Approximate values from a learned model

Task: estimate the ML-r²SCAN result for Y<sub>3</sub>Ag<sub>3</sub>SnSe [#131].
Answer: characteristic Debye temperature Θ 261 K

Q: What does ML-DD-r2SCANH with spin-orbit coupling give for SrAg<sub>2</sub>S<sub>2</sub> [#164]?
A: The E<sub>g</sub>^dir − E<sub>g</sub> (DD-r2SCANH) is 0.000 eV.

Task: estimate the ML-r2SCAN+U result for SrGa<sub>6</sub>O<sub>11</sub> [#194].
Answer: elastic stiffness C13 106 GPa

Q: What does ML-r2SCAN+U give for Y<sub>2</sub>CoPO<sub>6</sub> [#14]?
A: The speed of sound (longitudinal) is 7.12 km/s.